This document contains no calculations or measurements, only machine-learned estimates of what each named method would give. Some random noise has been added.

Surrogate r2SCAN predicts the segregation energy (best interface site versus semiconductor bulk, negative values favour pile-up) for one Au atom in an interstitial position located at the Ge(110)/Zr5Si3 (Mn5Si3 type) boundary (remark: an idealized interface) to be -2.6 eV.
Note that the surrogate HSE06 pairing energy (positive means attraction) for neutral pair from neutral constituents for a pair made of a substitutional Pd impurity at the Al site and a substitutional vanadium impurity at the La site in rhombohedral lanthanum aluminum oxide (#167) is 1.9 eV.
For the relaxed work of separation (cost per unit area of detaching the film, with the impurity on the more favourable face) of the Ru(0001)/MoO2(010) interface after the addition of F at 0.62 monolayer coverage (remark: not checked against measurements), surrogate r2SCAN yields 1.1 J m-2.
The table lists the surrogate HSE06 cumulative binding energy for a cluster of three Sn and one Sb substituted next to a vacancy in diamond-cubic Ge (Fd-3m) (remark: all defects neutral) as 3.0 eV.
Our surrogate HSE06 estimate of the binding energy E_b (positive means attraction) for neutral pair from neutral constituents for a defect pair of Y at a substitutional site and Al in an interstitial position in elemental silicon-I is about 2.3 eV.
The surrogate HSE06 functional places the pair binding energy (neutral pair from neutral constituents, energy cost of separating the pair) for substitutional Au paired with the Na interstitial in diamond cubic Si (Fd-3m) at about 1.5 eV.
System: a single B interstitial at the interface of TaRh3 (relaxed from COD 1537859) on Si(100) (remark: an idealized interface); functional: surrogate r2SCAN; segregation energy (final minus initial energy as the dopant leaves the semiconductor interior for the best interface site): about -3.5 eV.
Within the surrogate r2SCAN+rVV10 approximation, the relaxed work of separation (impurity left on the energetically preferred surface) for a film of K(110) on Hf-terminated HfB2(0001) with F at a coverage of 2.00 ML at the interface (remark: this method has passed no lab check, and failed one on pairs that react) takes the value 0.6 J m-2.
Surrogate r2SCAN+rVV10 | B-terminated W2B(001) coated with Ca(111), with H at a dose of 7.3e14 cm^-2 at the boundary (remark: this method has passed no lab check, and failed one on pairs that react) | relaxed work of separation (impurity left on the energetically preferred surface) | about 1.89 J m-2
The surrogate r2SCAN prediction for the work of separation after relaxation of an overlayer of Ni(111) on α-silicon nitride-structured Si3N4(0001) with Mn at a dose of 1.3e15 cm^-2 at the buried interface (remark: not checked against measurements) is 2.8 J m-2.
Note on interstitial Au next to interstitial C in 3C-SiC (F-43m): binding energy of the complex for neutral defects (positive if bound) with surrogate HSE06 is 1.07 eV.
The short answer is that the surrogate r2SCAN dopant segregation energy (positive if the dopant prefers the semiconductor interior to every interface site) for Ni at an interstitial site placed at the YTe-on-Si(111) interface (remark: an idealized interface) is about -1.4 eV.
The complex binding energy for neutral defects (positive means attraction) that surrogate HSE06 assigns to interstitial Na next to interstitial O in rutile SnO2 (P42/mnm) is 1.2 eV.
The entry for a layer of Sn(100) on a substrate of Ga-terminated Ti2GaC(0001) with 4.1 atoms/nm² of O sandwiched between them (remark: this method has passed no lab check, and failed one on pairs that react) records the surrogate r2SCAN+rVV10 relaxed adhesion energy (work per area to split the interface, minimized over which surface keeps the impurity) as 1.1 J m-2.
We consider W(110) deposited over an amount of S equivalent to 0.45 ML on WSi2(101) (remark: not checked against measurements), for which the surrogate r2SCAN relaxed work of separation is about 0.9 J m-2.
Entry for a complex of the copper interstitial and silicon-site lanthanum in 4H-SiC: surrogate HSE06 binding energy of the complex (> 0 is attractive) for neutral pair from neutral constituents = about 2.88 eV.
